Machine-learning estimates for possibly hypothetical materials (not simulated directly)

When Si$_4$B$_2$Pd$_2$PtRh$_{12}$ (Pnma) is calculated with ML-r2SCAN, the ħω_p is 2.52 eV.